Estimates, from a fitted model

For each compound: ML-estimated bandgap [eV]; ML-estimated formation enthalpy [eV per atom]; ML-estimated linear thermal expansion coefficient [10⁻⁶ K⁻¹]; ML-estimated Debye temperature θ_D [kelvins]; ML-estimated dielectric constant
CsSn₀.₂Ge₀.₈Br₃ | 2.3, -1.30, 29.6, 140, 16.9
Cr1 N2 | 1.0, -0.38, 6.1, 1003, 20.7
Pb₀.₉Sr₀.₁S | 0.9, -0.67, 20.3, 201, 144
Mg₀.₉₄Sn₀.₀₆O (Fm3̄m) | 6.4, -3.00, 11.7, 834, 12.0
Co0.29Ni0.71TiO3 | 2.3, -2.48, 9.8, 584, 20.5
La1 Rb1 S4 Sn1 | 2.8, -1.49, 17.1, 193, 11.3
Mg1 N2 Sr2 | 1.7, -0.76, 13.0, 353, 15.1
In0.7Sn0.3S | 1.3, -0.62, 15.1, 222, 27.2
In1 Li5 Se4 | 2.9, -1.24, 19.8, 273, 8.9
Hf1 N3 P1 (C2/c) | 3.4, -1.21, 5.4, 540, 16.4
Br1 Cl3 Cs2 Cu1 | 1.9, -1.64, 29.5, 129, 5.9
Ir6 Na5 Se6 | 0.57, -0.50, 18.1, 208, 13.7
In1 S4 Sb1 | 2.1, -0.40, 13.3, 210, 21.9
Ca0.96Ba0.04S | 4.5, -2.47, 13.6, 421, 9.9
SrMnS3 (P63/mmc) | 1.3, -1.39, 15.6, 302, 16.4
In₂Bi₃Se₆.₆₅S₀.₃₅I | 1.2, -0.45, 15.6, 162, 48.9